Task: estimate the ML-r2SCAN with HSE06 band edges result for the Sc(Zn) defect in ordered Mg0.25Zn0.75O (Pmn2_1) (remark: further charges may be stable).
Answer: (-/0) defect level above the top of the valence band 3.66 eV

Q: What does ML-r2SCAN give for C2 Fe14 Ga3 Gd2 (I4/mmm)?
A: The ΔEf is -0.09 eV atom⁻¹.

Q: What does ML-HSE06 give for C2 Pt1 Rb2 (21-30) (P-3m1) (from the bulk band edges)?
A: The E_vac − E_VBM is 2.87 eV.

Task: estimate the ML-r2SCAN result for NbIr3 on AlP(001).
Answer: interface energy E_int 1.08 J/m^2

Q: What does ML-PBEsol give for the (110) surface of Li4PtH5 (I4/m)?
A: The specific surface energy is 0.51 J/m^2.

Task: estimate the ML-HSE06 result for Th3KSiS7 (P63).
Answer: high-frequency relative permittivity 6.63

Task: estimate the ML-r2SCAN result for Pd2 Sc2 Y1 (110) (P4/mbm).
Answer: r²SCAN adsorption energy of H -1.04 eV

Task: estimate the ML-r2SCAN result for Ba2 Li1 S5 Sc1 (I-42d).
Answer: me* 0.98 m₀

Q: What does ML-r2SCAN+U+rVV10 give for Tl3CaNi2F9 (P-3m1)?
A: The B0 is 77 GPa.

Task: estimate the ML-r2SCAN+rVV10 result for Mn2 S8 Zr3 (C2/m).
Answer: static dielectric constant κ 25.4

Q: What does ML-r2SCAN+D3 give for glassy Si22As13S65 (at.%) (remark: a learned potential made the glass)?
A: The predicted bandgap without tail states is 2.69 eV.

Q: What does ML-r2SCAN+rVV10 give for H2 O1 Zn1 (Cmc2_1)?
A: The static dielectric constant κ is 6.09.